Rough figures, taken from calculations and perturbed at random

monoclinic ZrO2, complex of Hf in place of one Zr atom and an O atom at an interstitial site / approximate HSE06 / fixed-charge binding energy (q = 0): 0.04 eV
monoclinic Ga2O3, first-neighbour pair formed by Sn on the Ga sublattice and a single Sn atom replacing Ga / approximate HSE06 / binding energy (positive if they attract) (Fermi level at mid-gap): -0.56 eV